A fitted model's guesses for known or invented materials

ML-r2SCAN with HSE06's shift run on non-crystalline As₃₈Ge₃₀Te₃₂ (remark: a learned potential made the glass; this method failed a lab check) finished: estimated Tauc gap = 0.53 eV
ML-r2SCAN with HSE06's shift run on non-crystalline TeO₂-Al₂O₃-B₂O₃ (20 mol% Al₂O₃ and 17.9 mol% B₂O₃, balance TeO₂) (remark: a learned potential made the glass; this method failed a lab check) finished: estimated Tauc gap = 3.96 eV
ML-r2SCAN with HSE06's shift run on non-crystalline As₁₂Ge₁₆S₇₂ (remark: a learned potential made the glass; this method failed a lab check) finished: estimated Tauc gap = 2.42 eV
ML-r2SCAN with HSE06's shift run on amorphous Hf70Mg22Ba8 oxide (remark: a learned potential made the glass; this method failed a lab check) finished: estimated Tauc gap = 5.56 eV
ML-r2SCAN with HSE06's shift run on amorphous Ti69Nb21Sc5Co5 oxide (remark: a learned potential made the glass; this method failed a lab check) finished: estimated Tauc gap = 4.02 eV
ML-r2SCAN with HSE06's shift run on non-crystalline Ti₀.₈₃P₀.₁₇O₂.₀₈₅ (remark: a learned potential made the glass; this method failed a lab check) finished: estimated Tauc gap = 4.08 eV
ML-r2SCAN with HSE06's shift run on non-crystalline Hf₀.₈₂Ti₀.₁₁Si₀.₀₇O₂ (remark: a learned potential made the glass; this method failed a lab check) finished: estimated Tauc gap = 4.40 eV
ML-r2SCAN with HSE06's shift run on amorphous As6Ge9Se60Te25 (remark: a learned potential made the glass; this method failed a lab check) finished: estimated Tauc gap = 1.11 eV
ML-r2SCAN with HSE06's shift run on amorphous Co67La23K10 oxide (remark: a learned potential made the glass; this method failed a lab check) finished: estimated Tauc gap = 3.83 eV
ML-r2SCAN with HSE06's shift run on non-crystalline Al₄₀Se₃₉Te₂₁ (remark: a learned potential made the glass; this method failed a lab check) finished: estimated Tauc gap = 1.95 eV
ML-r2SCAN with HSE06's shift run on non-crystalline In₂O₃-K₂O-GeO₂ (27.6 mol% GeO₂ and 25 mol% K₂O, balance In₂O₃) (remark: a learned potential made the glass; this method failed a lab check) finished: estimated Tauc gap = 2.57 eV
ML-r2SCAN with HSE06's shift run on amorphous Ni52Si45La3 oxide (remark: a learned potential made the glass; this method failed a lab check) finished: estimated Tauc gap = 4.94 eV